Estimated by a model fitted to DFT

{"formula": "2H-tungsten disulfide", "sg": "P63/mmc", "case": "Nb_W–Ni_i center", "xc": "ML-HSE", "association energy ((Nb_W-Ni_i)⁰ from Nb_W⁻¹ + Ni_i⁺¹, positive if bound) [eV]": 0.58}
{"formula": "3C-gallium phosphide", "case": "Ca_Ga–Cl_P center", "xc": "estimated HSE", "association energy (neutral defects, positive if bound) [eV]": 2.57}
{"formula": "α-Al2O3", "sg": "R-3c", "case": "As on O's site next to Ge on Al's site", "xc": "estimated HSE", "association energy ((As_O-Ge_Al)⁺³ from As_O⁺² + Ge_Al⁺¹, positive if bound) [eV]": -0.2}
{"formula": "ZnO", "sg": "P63mc", "case": "Ni migration by the interstitial mechanism, wurtzite, charge +1", "xc": "ML-HSE", "migration barrier [eV]": 0.46}
{"formula": "beta-Si3N4", "sg": "P63/m", "case": "C on Si's site next to P on N's site", "xc": "estimated HSE", "remark": "shallow levels aren't counted", "charge-state transition level (-1/-2) referenced to the VBM [eV]": 4.11}
{"formula": "IGZO", "sg": "P2/m", "case": "defect pair of substitutional Al on the Ga site and a vanadium interstitial, ordered arrangement of the alloy atoms", "xc": "ML-HSE", "association energy ((Al_Ga-vanadium_i)⁺³ from Al_Ga⁰ + vanadium_i⁺³, positive if bound) [eV]": 0.12}
{"formula": "monoclinic zirconia", "case": "Sc_Zr–W_Zr center", "xc": "surrogate HSE", "association energy ((Sc_Zr-W_Zr)⁻¹ from Sc_Zr⁻¹ + W_Zr⁰, positive if bound) [eV]": 0.08}
{"formula": "α-quartz silica", "sg": "P3221", "case": "defect pair of a Be interstitial and a vanadium interstitial", "xc": "ML-estimated HSE", "association energy (neutral defects, positive if bound) [eV]": 0.91}
{"formula": "HfSiO4", "sg": "I41/amd", "case": "Se migration by the vacancy mechanism, zircon-type, on O's site, paired with a vacancy of O, charge 0", "xc": "estimated r²SCAN", "migration barrier [eV]": 4.23}
{"formula": "molybdenite (molybdenum disulfide)", "sg": "P63/mmc", "case": "F_S–Y_Mo center", "xc": "ML-estimated HSE", "remark": "shallow levels aren't counted", "charge-state transition level (0/-1) under the CBM [eV]": 1.04}
{"formula": "2H-tungsten diselenide", "case": "Ca_W–Cd_W center", "xc": "ML-predicted HSE", "association energy ((Ca_W-Cd_W)⁰ from Ca_W⁰ + Cd_W⁰, positive if bound) [eV]": 1.34}
{"formula": "monoclinic HfO2", "sg": "P21/c", "case": "B on Hf's site next to a vacancy of O", "xc": "estimated HSE", "association energy ((B_Hf-V_O)⁰ from B_Hf⁻¹ + V_O⁺¹, positive if bound) [eV]": 1.13}
{"formula": "zinc-blende GaAs", "sg": "F-43m", "case": "Br on As's site next to interstitial Mn", "xc": "ML-HSE", "association energy ((Br_As-Mn_i)⁺³ from Br_As⁺² + Mn_i⁺¹, positive if bound) [eV]": -0.44}
{"formula": "β-gallium oxide", "sg": "C2/m", "case": "Ta_Ga–F_i center", "xc": "ML-predicted HSE", "remark": "shallow levels aren't counted", "charge-state transition level (+1/0) referenced to the VBM [eV]": 3.72}
{"formula": "rhombohedral lanthanum aluminate", "case": "defect pair of substitutional Hf on the Al site and a vanadium interstitial", "xc": "ML-estimated HSE", "remark": "shallow levels aren't counted", "charge-state transition level (+1/0) referenced to the VBM [eV]": 4.73}
{"formula": "CdTe", "sg": "F-43m", "case": "Sc migration by the vacancy mechanism, zinc-blende, on Cd's site, paired with a vacancy of Cd, charge -1", "xc": "ML-r²SCAN", "migration barrier [eV]": 1.17}
{"formula": "4H-SiC", "sg": "P63mc", "case": "As on Si's site next to interstitial Na", "xc": "ML-predicted HSE", "association energy ((As_Si-Na_i)⁰ from As_Si⁺¹ + Na_i⁺¹ + 2 e⁻, positive if bound) [eV]": 0.35}
{"formula": "boron nitride", "sg": "F-43m", "case": "In_B–Co_i center", "xc": "ML-HSE", "remark": "shallow levels aren't counted", "charge-state transition level (0/-1) referenced to the VBM [eV]": 4.9}
{"formula": "tetragonal tin monoxide", "case": "Mn interstitial migration, +2 charge state", "xc": "ML-predicted HSE", "migration barrier [eV]": 0.62}
{"formula": "α-quartz GeO2", "sg": "P3121", "case": "S on O's site next to interstitial Fe", "xc": "ML-HSE", "remark": "shallow levels aren't counted", "charge-state transition level (+2/+1) referenced to the VBM [eV]": 2.21}
{"formula": "cubic ceria", "case": "C_Ce–V_O center", "xc": "ML-HSE", "remark": "shallow levels aren't counted", "charge-state transition level (-1/-2) referenced to the VBM [eV]": 2.96}
{"formula": "diamond cubic Si", "sg": "Fd-3m", "case": "B on Si's site next to S on Si's site", "xc": "ML-estimated HSE", "remark": "shallow levels aren't counted", "charge-state transition level (+1/0) under the CBM [eV]": 0.3}
{"formula": "zinc-blende ZnSe", "sg": "F-43m", "case": "Hf on Zn's site next to Sr on Zn's site", "xc": "estimated HSE", "association energy (Fermi energy at the valence band edge, positive if bound) [eV]": 0.11}
{"formula": "wurtzite gallium nitride", "case": "In_Ga–V_N center", "xc": "ML-predicted HSE", "association energy ((In_Ga-V_N)⁺³ from In_Ga⁰ + V_N⁺³, positive if bound) [eV]": 0.08}
{"formula": "alpha-germanium", "case": "In_Ge–Zn_Ge center", "xc": "estimated HSE", "association energy (Fermi energy at the conduction band edge, positive if bound) [eV]": -0.88}
{"formula": "periclase (magnesium oxide)", "case": "C_Mg–C_Mg center", "xc": "ML-predicted HSE", "remark": "shallow levels aren't counted", "charge-state transition level (-2/-4) referenced to the VBM [eV]": 6.27}
{"formula": "cuprite (cuprous oxide)", "case": "Br_O–C_O center", "xc": "ML-predicted HSE", "remark": "shallow levels aren't counted", "charge-state transition level (-1/-2) referenced to the VBM [eV]": 1.73}
{"formula": "bixbyite indium oxide", "sg": "Ia-3", "case": "Ge_In–Cr_i center", "xc": "estimated HSE", "association energy ((Ge_In-Cr_i)⁺⁴ from Ge_In⁺¹ + Cr_i⁺³, positive if bound) [eV]": -0.71}
{"formula": "fluorite calcium fluoride", "case": "H_i–N_i center", "xc": "ML-estimated HSE", "association energy ((H_i-N_i)⁺¹ from H_i⁺¹ + N_i⁰, positive if bound) [eV]": 0.58}
{"formula": "HZO", "sg": "Pc", "case": "Fe_Zr–La_Hf center, ordered arrangement of the alloy atoms", "xc": "ML-estimated HSE", "remark": "shallow levels aren't counted", "charge-state transition level (-2/-3) referenced to the VBM [eV]": 3.41}
{"formula": "hexagonal lanthanum oxide", "case": "Ba_La–Se_O center", "xc": "ML-HSE", "remark": "shallow levels aren't counted", "charge-state transition level (+3/+1) referenced to the VBM [eV]": 1.16}
{"formula": "sinoite (disilicon dinitride oxide)", "case": "Al_Si–Na_Si center", "xc": "estimated HSE", "remark": "shallow levels aren't counted", "charge-state transition level (+1/0) referenced to the VBM [eV]": 0.64}